Output of a DFT surrogate (not calculations).

Within ML-r2SCAN, the (21-34) surface of Sm6BiO12 (space group R-3) is found to have a surface energy of 1.06 J m⁻².

Within ML-r2SCAN, the monoclinic Co2NiSe4(001) surface (space group C2/m, No. 12) is found to have a surface energy of 0.49 J m⁻².

amorphous La2O3-GeO2-WO3-In2O3 (molar ratio 24.1:38:35.4:2.5) was studied in ML-r²SCAN with HSE06's shift (remark: a learned potential made the glass; this method failed a lab check), where its predicted optical band gap E_g from the Tauc plot equals 4.51 eV.

Within ML-r2SCAN, orthorhombic CeCa2O4 (space group Pbam, No. 55) is found to have a rigidity modulus of 55 GPa.

Within ML-r2SCAN, the monoclinic GaCu3Ca2(11-2) surface (space group Cm, No. 8) is found to have a WF of 3.21 eV.

Sr2Ba15In2 (space group P-6m2) was studied in ML-r2SCAN, where its plasma energy equals 0.99 eV.

Within ML-r2SCAN, tetragonal NiLaCaN2 (space group I4mm, No. 107) is found to have a rigidity modulus of 50 GPa.

Within ML-r2SCAN, the tetragonal MnCu2LiSe4(001) surface (space group I-42m, No. 121) is found to have a WF of 5.85 eV.

Within ML-r2SCAN, trigonal In2Cs3F9 (space group P-3m1, No. 164) is found to have a hole eff. mass of 14.0 m_e.

WSi2/4H-SiC(000-1) was studied in ML-r²SCAN with HSE06 band edges (remark: this method failed a lab check), where its φ_Bn equals 1.54 eV.

Within ML-DD-RSH-CAM with spin-orbit coupling, rhombohedral Ga2InScO6 (space group R3, No. 146) is found to have a predicted band gap of 5.75 eV.

Within ML-r2SCAN, FeTi on amorphous HfO2 (remark: a learned potential made the glass) is found to have a W_sep (unrelaxed) of 3.56 J m⁻².

Within ML-r2SCAN, the monoclinic Rh2PaLa2(010) surface (space group Cm, No. 8) is found to have a WF of 2.88 eV.

amorphous Ge12As6Te48S34 was studied in ML-r²SCAN with HSE06's shift (remark: a learned potential made the glass; this method failed a lab check), where its predicted optical band gap E_g from the Tauc plot equals 0.85 eV.

Fm-3m NbN(100) on P42/mnm TiO2(100) was studied in ML-r²SCAN+rVV10 with HSE06 band edges (remark: this method failed a lab check), where its φ_Bn equals 0.44 eV.

bilayer BiRuTe4 was studied in ML-r²SCAN+rVV10 (remark: this method failed a lab check), where its interfacial work of separation equals 0.517 J m⁻².